Estimates, from a fitted model

Each compound, then its ML-estimated lattice constant a [Å]
V$_2$Ge$_{0.12}$As$_{0.88}$C (P6$_3$/mmc): 3.123
TmCo4Sn (P6/mmm): 5.439
YbCu$_4$Pd (F-43m): 6.52
H$_6$NF$_3$ (Fm-3m): 7.09
CaHo2PdO5 (P4/mbm): 6.91
LiZnPSe$_4$ (I-4): 5.934
InAsAu$_5$ (P4/mmm): 4.568
Ba$_3$MgNb$_2$S$_9$ (P-3m1): 6.84
Yb(SiPt)$_2$ (P4/nmm): 4.179
CuAs$_{12}$S$_{12}$BrN$_4$ (P31c): 10.64
Na$_7$VN$_4$ (P-43n): 7.64
P$_3$Pd (Pm-3n): 7.76
Al$_3$Cd$_3$Si$_2$PO$_{14}$ (P321): 8.86
CsHoCuF$_6$ (Fd-3m): 9.44
Sr$_2$P$_7$S$_3$N$_9$ (P-6): 8.31
PC$_{4.08}$Ga$_{1.92}$F$_{15}$ (R-3): 11.34
Cu2SnO3 (F-43m): 5.221
Gd$_{0.1}$Sm$_{0.9}$Mn$_2$Ge$_2$ (I4/mmm): 4.161
B2 YbRh: 3.499
NaGe$_{0.37}$Ti$_{1.63}$SiH$_4$O$_9$ (P4$_2$/mcm): 7.75
EuCuPS$_4$ (I4$_1$/acd): 9.28
DyNi4Pd (P6/mmm): 4.880
BaCoAgF (P4/nmm): 4.312
BaAg$_{4.5}$Pd$_{0.5}$ (P6/mmm): 6.301
La$_2$Pt$_3$NiO$_{10}$ (I4/mmm): 7.42
LaFe$_3$Ru$_4$O$_{12}$ (Im-3): 7.88
Cu$_{2.75}$Sc$_{0.25}$O$_4$ (Fd-3m): 9.72
Tb$_2$Hf$_2$S$_2$O$_5$ (I4/mmm): 4.439
Na0.2Li0.8Ni0.45Al0.05Co0.5O2 (R-3m): 3.016
NdBPd2 (P6222): 5.257
CaBr$_{0.05}$Cl$_{0.95}$F (P4/nmm): 3.964
Eu$_2$SnGe$_2$ (P4/mbm): 8.66